Approximate values: calculated results with some random noise added.

The approximate DFT-HSE06 data give the binding energy Eb ((La_Zr–La_Zr) (q = +1) formed from La_Zr (q = 0) + La_Zr (q = +1), > 0 is attractive) for the La_Zr-La_Zr complex in monoclinic HfO4Zr (Pc, monoclinic, ordered alloy structure) (remark: La_Zr–La_Zr(+1) has rearranged away from the named sites; the host may rearrange around La_Zr–La_Zr(+1); a lower state of La_Zr–La_Zr(+1) may be missing; the host may rearrange around La_Zr(+1)) as 1.07 eV.
For vacancy-mediated Ga diffusion on the Co sublattice in fluorite-type CoSi2, approximate DFT-r2SCAN gives the maximum saddle-point energy of jumps in which the solute moves as about 3.1 eV.
For the Al_Zn-V_O complex in monoclinic GaInO4Zn (P2/m, monoclinic, ordered alloy structure), approximate PBE0 gives the E(1+/3+) - E_VBM as 2.9 eV.
Modelling monolayer h-BN on Ru(10-10) with approximate r2SCAN+rVV10, one finds that the energy per unit area to separate the interface into unrelaxed slabs is 1.0 J/m².
Entry for the tetragonal ZrAl3(001)/cubic BN(100) interface (remark: this method failed a lab check: work of separation): approximate r2SCAN+rVV10 separation work = 3.22 J/m².
Going by approximate DFT-r2SCAN, the segregation energy per point defect for the Mo Σ13(510) GB with interstitial C (site 1) and substitutional O (expanded site) should be about -1.8 eV.
In the approximate DFT-r2SCAN description of the Si/Si0.75Ge0.25(001) heterostructure with Sb replacing an interfacial Ge or Si atom (areal density 1.66 × 10¹⁴ cm⁻²) (remark: the alloy is an ordered stand-in), the partitioning energy (bulk Si minus bulk Si0.75Ge0.25) is about 0.0 eV.
For the C_O-Si_Al complex in sapphire (Al2O3), we find the approximate DFT-HSE06 E_CBM - E(1-/0) to be about 3.31 eV.
For the VBO (HgF2 relative to SrS) for a cubic HgF2(100)/cubic SrS(100) junction, the approximate r2SCAN+rVV10 with HSE06 band edges value is about -1.50 eV.
Applied to Ba on Hf's site next to Sn on Hf's site in monoclinic HfO2 (P21/c) (remark: the host may rearrange around Ba_Hf–Sn_Hf(0); the host may rearrange around Ba_Hf(0)), approximate DFT-r2SCAN gives the binding energy Eb ((Ba_Hf–Sn_Hf) (q = 0) formed from Ba_Hf (q = 0) + Sn_Hf (q = 0), > 0 is attractive) as 0.99 eV.
Property: p-SBH; system: monolayer MoTe2 on In(101) (remark: this method failed a lab check: a barrier's change between two contacts, against spectra); approximate r2SCAN+rVV10 with HSE06 band edges value: 0.61 eV.
With exchange and correlation described by approximate DFT-r2SCAN, the intergranular segregation free energy for Sc dissolved in Ti at 450 K is about 0.0 eV.
Using approximate DFT-HSE06, we find that the binding energy Eb (EF at the VBM, > 0 is attractive) for S on N's site next to interstitial H in wurtzite GaN (P63mc) is -0.4 eV.
